Estimates for ideal, clean interfaces

At the ML-predicted r²SCAN+rVV10 level, P4/nmm TaMoN(001) on I4/mmm SrGa4(103) shows an ideal work of separation of 1.2 J/m^2.